# Estimates from a network trained on simulations (not calculations)

crystal & symmetry & theory & remark & ω_max(Γ) [cm⁻¹] \\
\hline
Sr3WO6 & Pnma & ML-r²SCAN & without LO-TO splitting & 822 \\
cubic O4TcZr & F-43m & ML-PBE0 & without LO-TO splitting & 851 \\
cubic AcGaO3 & Pm-3m & ML-r²SCAN & without LO-TO splitting & 603 \\
rhombohedral Fe6MgMoO18V2 & R3 & ML-HSE & without LO-TO splitting & 936 \\
Na2PdAs2 & Cmcm & ML-r2SCAN+rVV10 & without LO-TO splitting & 284 \\
monoclinic Cs3KLi4O8Ti2 & P21 & ML-r²SCAN & without LO-TO splitting & 807 \\
hexagonal F4GaSn & P63mc & ML-r2SCAN+U & without LO-TO splitting & 527 \\
orthorhombic GaS6Sb3 & Cmc21 & ML-r2SCANh & without LO-TO splitting & 387 \\